Machine-learning estimates, not calculations

I4/m Ti4O5(101) on Fd-3m LiGa(111) | ML-predicted r2SCAN+rVV10 | work of separation 2.25 J/m²
Ni$_{3}$P(110) [I$\bar{4}$]/TiSi(110) [Pnma] interface | ML-predicted r2SCAN+rVV10 | work of separation 2.98 J/m²
Cu(111)/TaSi$_{2}$(11$\bar{2}$1) stack | ML-predicted r2SCAN+rVV10 (remark: this method has passed no lab check, and failed one on pairs that react) | work of separation 3.44 J/m²
TiRe(100) [Pm$\bar{3}$m]/ThNi$_{2}$(10$\bar{1}$0) [P6/mmm] interface | ML-predicted r2SCAN+rVV10 | work of separation 5.49 J/m²